# ML estimates for known or invented materials

Crystal & Space group & System & Theory & Remark & Result \\
\hline
cesium copper magnesium sulfide (CsCuMgS$_3$) & Fddd & (011) facet & ML-r2SCAN & - & ionization potential 4.19 eV \\
V$_4$Ir$_5$Al intermetallic & P4/mmm & - & ML-r2SCAN & - & formation energy -0.65 eV/atom \\
cadmium nickel telluride (CdNi$_2$Te$_3$) & P2$_1$/m & - & ML-r2SCAN+rVV10 & - & formation energy -0.21 eV/atom \\
lanthanum cerium oxide (La$_2$Ce$_4$O$_{11}$) & C2/m & (711) facet & ML-RPBE & - & adsorption energy of O by RPBE 2.85 eV \\
manganese oxide (MnO$_2$) & Pnma & - & ML-r2SCAN+U and HSE06 & - & static dielectric constant 14.4 \\
TmRbP$_4$O$_{12}$ & P-1 & - & ML-HSEsol & - & formation energy -2.65 eV/atom \\
TiAl$_2$Cu$_7$Pt$_6$ intermetallic & Imm2 & - & ML-r2SCAN & - & predicted band gap 0.00 eV \\
amorphous As15Ge19Ga9Te57 & - & - & ML-r2SCAN+D3 & a learned potential made the glass & predicted gap without tail states 1.01 eV \\
Ir(111)/1L SnS contact & - & - & ML-r2SCAN+rVV10 with HSE06 band edges & this method failed a lab check & electron barrier 0.96 eV \\
O-terminated diamond(110)–Sb interface & - & - & ML-r2SCAN with HSE06 band edges & this method failed a lab check & electron barrier 3.55 eV \\
NbRh5Co6 & Immm & - & ML-r2SCAN & - & formation energy -0.06 eV/atom \\
P-4m2 AlInAs2(100) [zincblende (110)] on C2/c LuNbO4(110) & - & - & ML-r2SCAN+rVV10 with HSE06 band edges & - & valence offset (film less substrate) 3.04 eV \\
ordered Se$_{12}$S$_2$Mg$_{11}$ & P-1 & - & ML-r2SCAN+rVV10 & - & hole mass 1.17 m_e \\
Y$_{14}$Ge$_6$TeSe$_5$ & Amm2 & - & ML-HSE06 & - & predicted band gap 0.00 eV \\
non-crystalline gallium-silicon-antimony-tellurium-selenium (12 at.% Ga, 14 at.% Si, 41 at.% Sb, 22 at.% Te and 11 at.% Se) & - & - & an ML model of a learned potential & - & density 5.26 g/cm³ \\
a-HfO$_2$–crystalline ZrTaN$_2$ interface & - & - & ML-r2SCAN & a learned potential made the glass; this method failed a lab check & effective work function 4.28 eV \\
sodium magnesium indium sulfide (NaMg$_2$InS$_4$) & P-42m & - & ML-HSE06 & - & predicted band gap 3.38 eV \\
CoRhBi2 & Pmm2 & (001) surface & ML-r2SCAN & - & work function 4.04 eV \\
MgAg$_2$SiSe$_4$ & I-42m & Cr dopant on a Si site & ML-r2SCAN+rVV10 with HSE06 band edges & further charges may be stable & transition level above valence band (0/-1) 1.12 eV \\
monolayer WSe2 on Ru(10-11) & - & - & ML-r2SCAN+rVV10 with HSE06 band edges & this method failed a lab check & electron barrier 0.87 eV \\
amorphous Si69Zn20Y11 oxide & - & - & ML-r2SCAN+rVV10 & a learned potential made the glass & Young's modulus 69 GPa \\
amorphous As oxynitride with 5% N & - & - & ML-HSE06 & a learned potential made the glass & predicted gap with tail states 3.97 eV \\
Au3Ti on amorphous SiO2 & - & - & ML-r2SCAN & a learned potential made the glass; this method failed a lab check & effective work function 4.33 eV \\
KNdP4O12 & P21 & - & ML-r2SCAN & - & bulk modulus 49.2 GPa \\